Estimated by a model fitted to DFT

With ML-predicted HSE06 hybrid DFT, we obtain for Cu on Hf's site next to Zr on Hf's site in HfO2 [Pca21] a binding energy (positive if they attract) (Cu_Hf(+1) + Zr_Hf(0) → Cu_Hf–Zr_Hf(+1)) of 0.1 eV.
Calculations on the (Cl_Ge–K_i) defect complex in diamond-cubic germanium [#227] with ML-HSE06 hybrid DFT (remark: shallow levels aren't counted) yield a transition level above valence band (+2/+1) of 0.24 eV.